* a-(GeO<sub>2</sub>)<sub>0.876</sub>(Al<sub>2</sub>O<sub>3</sub>)<sub>0.084</sub>(Y<sub>2</sub>O<sub>3</sub>)<sub>0.039</sub>: an ML model of a learned potential density 3.37 g/cm³
* AgAl<sub>2</sub>Sr (Cmcm, no. 63), neutral V<sub>Ag</sub> defect, Ag-rich chemical potentials: ML-DFT-r2SCAN defect formation energy 1.33 eV
* Ta<sub>3</sub>MnBi<sub>12</sub>O<sub>28</sub> (P1, no. 1), V<sub>Ta</sub> migration, ion charge: 2, path: the easiest: ML-HSE06 on a learned potential's paths migration barrier 2.66 eV
* Zr-doped Ag at 500 K: ML-DFT-r2SCAN free energy of segregation to grain boundaries -0.16 eV
* β-AlIn<sub>0.5</sub>Ga<sub>0.5</sub>O<sub>3</sub>/β-(Al<sub>0.25</sub>Ga<sub>0.75</sub>)<sub>2</sub>O<sub>3</sub> heterojunction, strained to β-In<sub>0.25</sub>Ga<sub>1.75</sub>O<sub>3</sub> (−201): an ML model of a dielectric-dependent hybrid with spin–orbit coupling (remark: this method failed a lab check) hole barrier from the first layer into the second 0.13 eV
* U<sub>2</sub>Tl<sub>2</sub>O<sub>7</sub> (C2/m, no. 12): ML-DFT-HSE06 predicted band gap 2.92 eV
* ZnSiN<sub>2</sub> (Pna2<sub>1</sub>, no. 33), Si<sub>i</sub> defect: ML-DFT-HSE06 (remark: further charges may be stable) transition level above valence band (0/-1) 3.77 eV
* GaBe<sub>2</sub>CuTe<sub>4</sub> (Pc, no. 7), V<sub>Te</sub> defect, at the chemical potential limit most favorable to the defect: ML-r²SCAN with HSE06 band edges (remark: further charges may be stable) formation energy with Fermi level in mid gap 2.62 eV
* amorphous Ge51Se23Te21S5: an ML model of a learned potential density 4.88 g/cm³
* Ag<sub>2</sub>Cu<sub>2</sub>P<sub>2</sub>O<sub>7</sub>F<sub>2</sub> (C2/c, no. 15): ML-PBEsol+U electronic permittivity 3.81
* amorphous SiO<sub>2</sub>/HfO<sub>2</sub> with a mixed-oxide dipole layer (50% Cs, 50% Nd): ML-DFT-r2SCAN (remark: a learned potential made the glass; this method failed a lab check; the HfO2 is largely crystalline) threshold shift -1.274 V
* AlW<sub>4</sub>(10-14) slab (R-3m, no. 166): ML-DFT-r2SCAN work function 4.33 eV